Machine-learning estimates, not calculations

When an I-for-As substitution next to H at an interstitial site (I_As–H_i) in zinc-blende GaAs is calculated with ML-estimated HSE06 (remark: shallow levels aren't counted), the transition level below conduction band (+3/+1) is 1.34 eV.
We ran ML-estimated HSE06 on B on N's site next to K on B's site in h-BN (P63/mmc) (remark: shallow levels aren't counted) and found that its transition level above valence band (-2/-4) is 5.45 eV.
We ran estimated HSE06 on a Na-for-Ga substitution next to a Ti-for-Ga substitution (Na_Ga–Ti_Ga) in wurtzite GaN (P63mc) (remark: shallow levels aren't counted) and found that its transition level above valence band (0/-1) is 0.7 eV.
When substitutional In next to Mn at an interstitial site (In_Si–Mn_i) in diamond cubic Si (Fd-3m) is calculated with ML-predicted HSE06, the binding energy (positive if they attract) (Fermi level at the conduction band's bottom) is 0.53 eV.
We ran ML-estimated HSE06 on B on Zn's site next to interstitial Li in cubic ZnSe and found that its binding energy (positive if they attract) (Fermi level at the conduction band's bottom) is 0.79 eV.
When an O-for-Sb substitution next to O at an interstitial site (O_Sb–O_i) in GaSb-I is calculated with ML-predicted HSE06 (remark: shallow levels aren't counted), the transition level above valence band (+1/-1) is 0.41 eV.
We ran ML-estimated HSE06 on a Ta-for-Hf substitution next to C at an interstitial site (Ta_Hf–C_i) in monoclinic HfO2 and found that its binding energy (positive if they attract) (Ta_Hf(+1) + C_i(-2) → Ta_Hf–C_i(-1)) is 1.18 eV.
When Li on Al's site next to interstitial Mn in α-Al2O3 (R-3c) is calculated with ML-HSE06 (remark: shallow levels aren't counted), the transition level above valence band (+1/0) is 2.64 eV.
When diffusion of As-site C via As vacancies in zinc-blende AlAs (doubly positive) is calculated with ML-predicted r2SCAN, the migration barrier is 2.31 eV.
When Be on W's site next to interstitial Li in 2H-WSe2 (P63/mmc) is calculated with ML-estimated HSE06 (remark: shallow levels aren't counted), the transition level above valence band (0/-1) is 0.13 eV.
When K at an interstitial site next to N at an interstitial site (K_i–N_i) in Cu2O (Pn-3m) is calculated with ML-HSE06, the binding energy (positive if they attract) (Fermi level at the valence band's top) is -0.23 eV.
When Lu migration by the vacancy mechanism in AlN (P63mc) (wurtzite, on Al's site, paired with a vacancy of Al, charge -3) is calculated with surrogate r2SCAN, the migration barrier is 2.87 eV.